Estimates, from a fitted model

Table. ML-estimated fundamental gap [electronvolts].
Cu$_{2}$PbO$_{4}$ 1.17
Sr$_{3}$N$_{0.92}$O$_{0.06}$Sb$_{0.95}$P$_{0.05}$ 1.14
Ba$_{0.2058}$Zn$_{1.25}$Sn$_{0.7742}$Cu$_{1.6}$Se$_{4}$ 1.27
Si$_{0.6}$B$_{5.4}$P 3.07
Pr0.75Eu0.25ScO3 3.48
Ba4Te3S9Cl2 2.39
Cd$_{0.92}$Cu$_{0.08}$CO$_{3}$ 3.79
Sr$_{3}$SiBi$_{3}$S$_{6}$Cl$_{7}$ 2.34
PbS$_{1.4}$O$_{0.6}$ 1.40
Al2 Bi1 S4 (P4/nnc, #126) 2.09
Ag0.4SePb0.6 0.36
Ga$_{4}$H$_{3}$N$_{5}$ 3.63
Cs$_{1.2}$Tl$_{0.8}$Hg$_{3}$Te$_{4}$ 1.12
Ag$_{0.03}$Na$_{2.97}$DyCl$_{6}$ 5.82
Eu$_{3}$Cu$_{2}$(ClO$_{2}$)$_{2}$ 1.97
LaY$_{3}$S$_{6}$ 2.36
Cs$_{3}$Nb$_{2}$As$_{0.9}$P$_{0.1}$Se$_{11}$ 1.41
Rb2Sn2Zn3S8 2.81
Ge$_{0.5}$Ti$_{0.5}$Se$_{2}$ 0.81
Co(GeP)$_{3}$ 0.87
FeSb$_{4}$S$_{7}$ 0.93
Mg5ZnO6 6.32
CeSb$_{2}$S$_{3}$ 1.18
InCuSiSe$_{4}$ 1.95
RbP$_{2}$I$_{3}$O$_{13}$ 4.02
CuCr$_{0.25}$Sc$_{0.75}$ZrSe$_{4}$ 0.64
RbFe2F7 3.77
Ni$_{0.92}$Co$_{0.08}$S$_{2}$ 0.54
YbMoO$_{4}$Br 2.97
Sr2Ni0.89Zn0.11TeO6 3.88
K$_{2}$Sn$_{2}$Se$_{5}$ 1.91
BAsS$_{4}$ 2.67